A fitted model's guesses for materials that may not exist (not calculations)

| compound | space group | theory | effective mass of electrons [m0] |
|---|---|---|---|
| RbTaN2 | Fd-3m | ML-r²SCAN | 0.45 |
| HgFeIrF6 | P42nm | ML-r²SCAN+U | 0.77 |
| RbK2ZrF7 | Cm | ML-r²SCAN | 0.99 |
| Sn2Mn2AlF11 | P32 | ML-r²SCAN+U | 1.44 |
| Cu2ZnMnO4 | Cm | ML-r²SCAN+U | 1.38 |
| SnI2O6 | P-31m | ML-HSE06 with spin-orbit coupling where it matters, over all directions | 0.46 |
| Nd2(SO4)3 | P63/m | ML-r²SCAN | 2.57 |
| Sr24Nb15SbO64 | R3m | ML-r²SCAN | 2.62 |
| C6H10Br6N4Sn | P21/c | ML-r²SCAN+rVV10 | 1.68 |
| Y2BiAlS6 | P21/m | ML-r²SCAN+rVV10 | 0.97 |
| MgSe | R-3m | ML-r²SCAN+rVV10 | 0.269 |
| SrBiAlSe4 | P21/m | ML-r²SCAN+rVV10 | 0.53 |
| Co2(CO3)3 | P1 | ML-r²SCAN+U | 20.3 |
| Rb6ZnAs2Te | R-3m | ML-r²SCAN+rVV10 | 0.29 |
| BaWON2 | Pca21 | ML-r²SCAN | 0.85 |
| Gd7H7VO5S | P-1 | ML-r²SCAN+rVV10 | 2.9 |
| Ge2Sb2O7 | Imma | ML-r²SCAN | 0.84 |
| Rb4CrO4(TaO3)2 | P-31m | ML-r²SCAN | 13.2 |
| NaBi2F7 | P-1 | ML-r²SCAN+rVV10 | 1.70 |
| Ga2Si2BiAsO10 | P1 | ML-r²SCAN+rVV10 | 1.46 |
| NaLiZnSe2 | P3m1 | ML-r²SCAN | 0.174 |
| Sr2MnTaO6 | C2/m | ML-r²SCAN+U | 0.76 |
| Rb2BaPbBr6 | P21/c | ML-r²SCAN+rVV10 | 1.09 |
| NaAg3Ta4O12 | R3c | ML-r²SCAN | 0.68 |
| BaCo2PoWO9 | R3 | ML-r²SCAN+U | 4.8 |
| Na3TeF6 | P21/c | ML-r²SCAN+U | 10.0 |
| CSO3ClF3 | P21/c | ML-r²SCAN+rVV10 | 7.3 |
| Ba3Al2O5Te | P213 | ML-r²SCAN | 0.54 |
| K2CaPbCl6 | P21/c | ML-r²SCAN+rVV10 | 1.27 |
| LiInAlGeSb | R3m | ML-r²SCAN+rVV10 | 0.197 |
| BaMgPH | P3m1 | ML-r²SCAN | 0.52 |
| Y2NiSiO6 | Aem2 | ML-r²SCAN+U | 6.6 |